Learned estimates of DFT results for real and hypothetical materials.

[ML-r²SCAN+rVV10] TaVBi2S6 (No. 129): B_0 = 50.1 GPa
[ML-r2SCAN] amorphous La54Si46 oxynitride with 28% N (remark: a learned potential made the glass): predicted gap with tail states = 3.20 eV
[ML-r2SCAN] Cr4PdIn5 (No. 123): predicted bandgap = 0.00 eV
[ML-HSE06] HgGeO3 (R-3c): optical dielectric constant = 5.25
[ML-r²SCAN with HSE06's shift] amorphous Bi58Hf23Sr19 oxynitride with 42% N (remark: a learned potential made the glass; this method failed a lab check): predicted optical band gap E_g from the Tauc plot = 2.46 eV
[ML-r2SCAN] CaY2Al2Pd4 (P-3m1): B_0 = 82 GPa
[ML-HSE06] KCaBP2O8 (P-1): predicted bandgap = 7.63 eV
[ML-HSE06] double perovskite Ca2LuNbO6, N_{O} center (remark: further charges may be stable): (+/0) defect level above the top of the valence band = 1.97 eV
[ML-PBEsol] Dy3CuAl3Ge2 (P-62m): shear modulus = 58 GPa
[ML-r2SCAN] amorphous Fe79Mg8P8Co5 (remark: a learned potential made the glass; the modulus is about 15% above a fully relaxed glass's): elastic modulus = 130 GPa
[ML-HSE06] Ru4PtGa5 (P4/mmm): predicted bandgap = 0.00 eV
[ML-r²SCAN and r²SCAN+rVV10] AgScSe2 (No. 164): low-frequency dielectric constant = 22.2